# ML estimates for real and hypothetical materials (not first-principles results)

CuBeRh2O5 in P21/c; ML-DFT-r2SCAN (remark: without LO-TO splitting); highest-frequency Γ mode without LO–TO splitting: 765 cm⁻¹
Al3SiCN3 in Pm; ML-G0W0 with spin-orbit coupling; predicted band-gap energy: 5.6 eV
Ti3VIn2 (111) in P4/mmm; ML-DFT-r2SCAN; specific surface energy: 1.7 J/m2
Ti2FeNiP2 in I4/mmm; ML-DFT-r2SCAN; plasma energy ħω_p: 2.1 eV
Sb in R-3m, dilute Fe solute; ML-r²SCAN+rVV10; ΔH_sol (elemental solute reference): 1.7 eV
bilayer MgAsSe3; ML-r²SCAN+rVV10 (remark: this method failed a lab check); W_sep: 0.24 J/m2
amorphous As82La18 oxide; ML-DFT-r2SCAN (remark: a learned potential made the glass); E_form: -2.1 eV/atom
CaYLiS3 in Cmcm; ML-DFT-HSE06; predicted band-gap energy: 2.9 eV